Values estimated by a neural network for materials that may not exist (not calculations).

Formula  Theory  Intergranular segregation free energy [eV]
Pt alloyed with I (T = 900 K)  ML-DFT (r2SCAN)  -1.0
Ag alloyed with Na (T = 750 K)  ML-DFT (r2SCAN)  -0.2
Ti alloyed with Cr (T = 900 K)  ML-DFT (r2SCAN)  -0.2
Ba in Cu at 650 K  ML-DFT (r2SCAN)  -2.3
Ta alloyed with H (T = 750 K)  ML-DFT (r2SCAN)  -0.6
Co alloyed with Tl (T = 800 K)  ML-DFT (r2SCAN)  -0.9
Ni alloyed with Se (T = 500 K)  ML-DFT (r2SCAN)  -0.9
Ru alloyed with Sr (T = 800 K)  ML-DFT (r2SCAN)  -1.6
Rh alloyed with Hg (T = 500 K)  ML-DFT (r2SCAN)  -0.7
Ru alloyed with In (T = 500 K)  ML-DFT (r2SCAN)  -0.7
C in Al at 800 K  ML-DFT (r2SCAN)  -0.5
Cu alloyed with Fe (T = 850 K)  ML-DFT (r2SCAN)  -0.1
Ta alloyed with Be (T = 900 K)  ML-DFT (r2SCAN)  -1.8
Ag alloyed with Cr (T = 650 K)  ML-DFT (r2SCAN)  0.0
Al alloyed with Y (T = 450 K)  ML-DFT (r2SCAN)  -0.9
Tl in Cu at 700 K  ML-DFT (r2SCAN)  -0.7
Mo alloyed with La (T = 600 K)  ML-DFT (r2SCAN)  -2.2
Cu alloyed with Y (T = 500 K)  ML-DFT (r2SCAN)  -1.5
Cu alloyed with Ge (T = 550 K)  ML-DFT (r2SCAN)  -0.4
Mo alloyed with Mn (T = 500 K)  ML-DFT (r2SCAN)  -0.4
Na in Mo at 900 K  ML-DFT (r2SCAN)  -1.1
I in W at 600 K  ML-DFT (r2SCAN)  -2.4
Cu alloyed with Ca (T = 600 K)  ML-DFT (r2SCAN)  -1.4
Tc in Mo at 800 K  ML-DFT (r2SCAN)  -0.3